Estimated by a model fitted to DFT

| Formula | Symmetry | Case | Method | Migration barrier [eV] |
|---|---|---|---|---|
| zinc-blende BAs | - | interstitial Pt (Pt_i) diffusion, charge state 0 | ML-r²SCAN | 1.13 |
| θ-Al2O3 | - | interstitial Cr (Cr_i) diffusion, charge state +2 | surrogate r²SCAN | 0.93 |
| diamond-cubic Ge | - | interstitial Ru (Ru_i) diffusion, charge state 0 | ML-predicted HSE | 0.76 |
| rutile GeO2 | - | interstitial Mn (Mn_i) diffusion, charge state +4 | surrogate HSE | 1.22 |
| tetragonal SrTiO3 | - | interstitial F (F_i) diffusion, charge state +1 | ML-predicted HSE | 2.15 |
| bixbyite Sc2O3 | - | interstitial Sb (Sb_i) diffusion, charge state +1 | ML-estimated HSE | 1.18 |
| HfO2 | P21/c | C migration by the interstitial mechanism, monoclinic, charge +2 | ML-estimated HSE | 1.43 |
| rutile SnO2 | - | interstitial Mo (Mo_i) diffusion, charge state +2 | ML-predicted r²SCAN | 1.3 |
| monoclinic ZrO2 | - | interstitial C (C_i) diffusion, charge state 0 | ML-r²SCAN | 2 |
| fcc Pt | - | vacancy-assisted diffusion of substitutional Zr on Pt sites | ML-estimated r²SCAN | 1.42 |
| zinc-blende CdTe | - | interstitial Ta (Ta_i) diffusion, charge state +2 | ML-estimated r²SCAN | 1.24 |
| wurtzite ZnO | - | vacancy-assisted diffusion of substitutional Ti on Zn sites, charge state -2 | ML-predicted HSE | 1.44 |
| zinc-blende BN | - | interstitial Ge (Ge_i) diffusion, charge state +2 | ML-estimated r²SCAN | 2.77 |
| zinc-blende GaP | - | interstitial Hf (Hf_i) diffusion, charge state +1 | estimated r²SCAN | 1.91 |
| LaAlO3 | R-3c | S migration by the interstitial mechanism, rhombohedral, charge +2 | ML-estimated HSE | 1.52 |
| diamond-cubic C | - | interstitial Mo (Mo_i) diffusion, charge state +2 | ML-predicted HSE | 3.48 |
| anatase TiO2 | - | vacancy-assisted diffusion of substitutional Zn on Ti sites, charge state -6 | ML-predicted r²SCAN | 2.07 |
| fluorite-type CaF2 | - | interstitial Au (Au_i) diffusion, charge state +1 | estimated r²SCAN | 1.34 |
| zinc-blende AlAs | - | vacancy-assisted diffusion of substitutional N on As sites, charge state -1 | ML-HSE | 2.61 |
| zinc-blende ZnTe | - | interstitial Hf (Hf_i) diffusion, charge state +1 | ML-predicted r²SCAN | 1.6 |
| zinc-blende ZnS | - | interstitial Al (Al_i) diffusion, charge state +3 | ML-estimated HSE | 1.61 |
| wurtzite GaN | - | interstitial Ru (Ru_i) diffusion, charge state +3 | surrogate HSE | 1.86 |